ML-r2SCAN gives the (041) face of orthorhombic VGe4 (Cmcm) an E_vac − EF of 4.48 eV.
ML-r2SCAN+U and HSE06 gives MnIn2FeO6 (P21/c) an ε_inf of 5.32.
ML-r2SCAN+rVV10 with HSE06 band edges gives R3m InSe(0001)/F-43m InSb(110) a hole barrier from InSe into InSb of -1.00 eV.
ML-HSE06 gives rhombohedral NaSrCl3 (R-3) a predicted band gap of 6.77 eV.
ML-r2SCAN+rVV10 predicts that the Cu3Au(111)–monolayer PdSe2 interface has an energy per unit area to separate the interface into unrelaxed slabs of 1.46 J/m2.
ML-r2SCAN gives CaHf2Ti3N6 (C2/m) a shear modulus μ of 177 GPa.
ML-r2SCAN predicts that the CaY/amorphous ZrO2 interface (remark: a learned potential made the glass; this method failed a lab check) has an effective work function of the metal on the dielectric of 3.55 eV.
ML-r2SCAN+rVV10 gives the Tl(0001)/BaO-terminated BaSnO3(001) interface (remark: this method failed a lab check) an interfacial work of separation of 0.52 J/m2.
ML-r2SCAN+rVV10 predicts that Si–B–N–H glass (20 at.% Si, 50 at.% B, 21 at.% N and 9 at.% H, ρ = 2.419 g/cm³) (remark: a learned potential made the glass) has an energy of formation of -0.22 eV/atom.
ML-r2SCAN+rVV10 predicts that SiAlZrOxNy glass (Si:Al:Zr = 83:14:3, O:N = 56:44) (remark: a learned potential made the glass) has a Young modulus of 154 GPa.
ML-HSE06 with spin–orbit coupling predicts that In0.375Ga0.625As0.4375P0.5625/In0.5625Al0.4375P on InP(001) (remark: this method failed a lab check) has an electron barrier from In0.375Ga0.625As0.4375P0.5625 into In0.5625Al0.4375P of 0.40 eV.
ML-r2SCAN with HSE06 band edges gives Li on Be's site in Be2C (Fm-3m) (in the growth that favours it most) (remark: further charges may be stable) a defect formation energy E^f for a mid-gap Fermi level of 0.37 eV.
ML-r2SCAN gives a TaS2 contact on Si(001) an interfacial energy of 0.59 J/m2.
ML-r2SCAN and r2SCAN+rVV10 gives monoclinic Tl3BO3 (P21/m) a static εr of 18.8.
ML-r2SCAN gives a NiGa contact on AlGaSb2(110) an interfacial energy of 0.76 J/m2.
ML-r2SCAN gives SrAl2(P2O7)2 (P-1) a static εr of 7.4.